Estimated by a model fitted to DFT

Formula  System  Method  Remark  Transition level above valence band (-2/-3) [eV]
monoclinic hafnium dioxide  W-on-Hf substitution adjacent to a C-on-O substitution  ML-estimated HSE  shallow levels aren't counted  5.64